Machine-learning estimates, not calculations

Fm-3m Rh2P(111) on Cmcm BaZnOS(110); ML-r2SCAN+rVV10 (remark: this method failed a lab check: work of separation); ideal work of separation (W_sep) 1.31 J m-2
film of Ni₂In₃(0001) [P-3m1] on Rh₂P(111) [Fm-3m]; ML-r2SCAN+rVV10; ideal work of separation (W_sep) 2.25 J m-2
Fm-3m Au(111) on R-3m PtTe(0001); ML-r2SCAN+rVV10; ideal work of separation (W_sep) 1.11 J m-2
film of SnWO₄(010) [Pnna] on Mg₂Sn(111) [Fm-3m]; ML-r2SCAN+rVV10; ideal work of separation (W_sep) 0.76 J m-2